Predictions of a model fitted to DFT for possibly hypothetical materials (not calculations).

## Ba2Tc3SnMo2N5 (Cmmm), (100) surface
ML-r²SCAN results
work function φ: 2.35 eV

## FeZr$_2$N (No. 194)
ML-LDA results
modulus of elasticity in shear: 82 GPa

## PbW–silica interface
ML-r²SCAN results
remark: a learned potential made the glass; this method failed a lab check
EWF: 3.99 eV

## GaCsGeO$_4$ (No. 82)
ML-HSE results
estimated band-gap energy: 5.35 eV

## GaY$_2$Te (No. 63), tellurium vacancy diffusion, path: the easiest
ML-r²SCAN+rVV10 on a learned potential's paths results
diffusion energy barrier: 1.98 eV

## Cu$_8$Si$_4$Ag$_3$Au$_9$ (No. 11)
ML-r²SCAN results
formation energy per atom: -0.03 eV atom⁻¹

## chromium (110) coating on tungsten disilicide (001)
ML-r²SCAN+rVV10 results
remark: this method failed a lab check
work of separation: 4.22 J/m²

## trigonal Co$_2$AlSi$_2$ (11-20) on a cubic ZrRu (110) substrate
ML-r²SCAN+rVV10 results
remark: this method failed a lab check
work of separation: 4.08 J/m²

## CaO (Fm-3m), Ca vacancy
ML-HSE results
remark: further charges may be stable
E(0/1+) - E$_{VBM}$: 0.31 eV

## Au$_2$NiZn$_{12}$Nb$_8$ (No. 38)
ML-r²SCAN results
plasma frequency ω$_p$: 2.51 eV

## InGaAs (In fraction 0.9375)/InGaSb (In fraction 0.125) heterojunction grown on In$_{0.25}$Ga$_{0.75}$As(001)
ML-HSE06 + SOC results
remark: this method failed a lab check
CBO (In$_{0.125}$Ga$_{0.875}$Sb − In$_{0.9375}$Ga$_{0.0625}$As): 0.82 eV

## palladium (110) contact to 1L bismuth telluride
ML-r²SCAN+rVV10 results
unrelaxed separation energy per unit area: 2.61 J/m²

## Cu$_2$La$_2$O$_2$TeS (No. 99), $\mathrm{N_{S}}$
ML-r²SCAN with HSE06 band edges results
remark: further charges may be stable
E(1-/0) - E$_{VBM}$: 0.41 eV

## nickel (110) contact to 1L zirconium trisulfide
ML-r²SCAN+rVV10 results
unrelaxed separation energy per unit area: 3.54 J/m²

## H$_6$CBrO$_3$F (No. 60)
ML-r²SCAN+rVV10 results
electron band mass: 1.11 m_0

## a-Ga$_{0.32}$As$_{0.04}$Te$_{0.64}$
ML-r²SCAN+rVV10 results
remark: a learned potential made the glass
E: 26.0 GPa

## Hf$_3$Y$_4$O$_{12}$ (No. 2), $\mathrm{N_{O}}$
ML-HSE results
remark: further charges may be stable
E(1-/0) - E$_{VBM}$: 2.17 eV

## HfSiS contact to 1L bismuth telluride
ML-r²SCAN+rVV10 results
unrelaxed separation energy per unit area: 0.30 J/m²

## Mg$_3$NaCsO$_4$ (No. 8)
ML-r²SCAN results
effective mass (holes): 4.9 m_0

## (001)-oriented MgSr$_2$H$_6$ surface (No. 25), from the bulk band edges
ML-r²SCAN results
ionization energy: 4.27 eV

## CdRbCl$_3$ (No. 12)
ML-r²SCAN+rVV10 results
effective mass (holes): 4.0 m_0

## ScZr$_4$N$_5$ (No. 166), $\mathrm{V_{N}}^{0}$, N-rich regime
ML-r²SCAN results
E$_{form}$: 3.55 eV

## Pd$_4$TaTi (No. 216)
ML-r²SCAN results
plasma frequency ω$_p$: 3.76 eV

## Li2Co2NiRh3 (P-6m2), (0001) surface
ML-GGA-PBEsol results
work function φ: 3.09 eV